Ce4O4Br3F (Amm2) by ML-HSE → predicted band gap 3.1 eV
amorphous Hf45Y44Zr11 oxide by ML-r2SCAN+rVV10 (remark: a learned potential made the glass) → formation energy -3.8 eV/atom
film of Mo(110) on BeO(11−20) by ML-r2SCAN+rVV10 with HSE06 band edges → electron barrier 5.0 eV
GaCoNa<sub>2</sub>O<sub>4</sub> (Pc) by ML-HSE → predicted band gap 3.2 eV
TcBi<sub>3</sub>O<sub>7</sub> (P2<sub>1</sub>), O<sub>i</sub> diffusion, path: the easiest by ML-r2SCAN on a learned potential's paths → migration barrier 0.8 eV
Ga<sub>2</sub>MgSiN<sub>4</sub> (I-42m), Ta<sub>Mg</sub> by ML-HSE (remark: further charges may be stable) → transition level above valence band (0/-1) 4.3 eV
Bi2Te3 (P63mc) by ML-r²SCAN → mean lattice thermal conductivity with one isotope of each element at 300 K by the Boltzmann equation in r2SCAN 1.4 W/(m K)
Sr3NiCu3 (R3m) by ML-r²SCAN → bulk modulus 32 GPa
Pd<sub>4</sub>MnTi(010) surface (C2/m) by ML-r²SCAN → adsorption energy of OH by r2SCAN -1.3 eV
Fe<sub>2</sub>O<sub>2</sub>NH<sub>2</sub>Cl (P2<sub>1</sub>) by ML-HSE06+D3 → energy of formation -1.0 eV/atom
melt-quenched amorphous silicon sodium boron oxide (Na/(Si+Na+B) = 0.3, B/(Si+Na+B) = 0.07) by ML-r2SCAN+rVV10 (remark: a learned potential made the glass) → density 2.3 g/cm³
ZrPbSi<sub>2</sub>O<sub>7</sub> (R3) by ML-r2SCAN+rVV10 → bulk modulus 102 GPa
Cu(Re) alloy at 700 K by ML-r²SCAN → free energy of segregation to grain boundaries -0.3 eV
C<sub>13</sub>H<sub>12</sub>O<sub>5</sub>(100) surface (P2<sub>1</sub>) by ML-r²SCAN → ionization energy 5.6 eV
Tl<sub>2</sub>Al<sub>3</sub>Te<sub>6</sub>S<sub>4</sub> (Cm) by ML-r²SCAN → energy of formation -0.6 eV/atom
melt-quenched amorphous silicon tungsten gallium oxide (Si<sub>0.81</sub>W<sub>0.15</sub>Ga<sub>0.04</sub>O<sub>2.13</sub>) by ML-r2SCAN+rVV10 (remark: a learned potential made the glass) → density 3.0 g/cm³